{"compound": "DyGdC4", "space_group": "Cmmm", "method": "ML-HSE", "remark": "4f levels left out", "predicted band gap [eV]": 0.0}
{"compound": "CuPdC", "space_group": "Cmcm", "method": "ML-GGA-PBEsol", "formation energy [eV/atom]": 0.2}
{"compound": "1L phosphorene/Ta2Se", "method": "ML-r2SCAN+rVV10", "unrelaxed work of separation [J/m²]": 0.4}
{"compound": "CuCo8Sc3", "space_group": "P-3m1", "system": "(01-12) face", "method": "ML-r²SCAN", "work function [eV]": 3.9}
{"compound": "Fm-3m Au(100) on P63/m Nb3Se4(10-10)", "method": "ML-r2SCAN+rVV10", "remark": "this method failed a lab check", "work of separation [J/m²]": 1.5}
{"compound": "DyAl3Y4O12", "space_group": "Pmc21", "method": "ML-HSE", "electronic permittivity": 3.7}
{"compound": "Co12Hf3Gd14Ge6", "space_group": "P-6m2", "system": "single Co ↔ Ge site swap, charge: 0", "method": "ML-r²SCAN", "energy to exchange two nearby atoms [eV]": 0.8}
{"compound": "Ti7FeO12", "space_group": "Pca21", "system": "(121) face", "method": "ML-r²SCAN", "surface energy [J/m2]": 1.2}
{"compound": "monolayer ZrS3 on VTe2", "method": "ML-r2SCAN+rVV10 with HSE06 band edges", "remark": "this method failed a lab check", "electron barrier [eV]": 0.3}
{"compound": "Sn9TiZr2", "space_group": "C2/m", "method": "ML-r²SCAN", "shear modulus [GPa]": 34}
{"compound": "Ga4GeSb2Te", "space_group": "I-42m", "system": "nitrogen dopant on a tellurium site (N_Te)", "method": "ML-HSE", "remark": "further charges may be stable", "transition level above valence band (0/-1) [eV]": 0.0}
{"compound": "amorphous Ti91La9 oxide", "method": "ML-r2SCAN with HSE06's shift", "remark": "a learned potential made the glass; this method failed a lab check", "predicted Tauc gap [eV]": 4.1}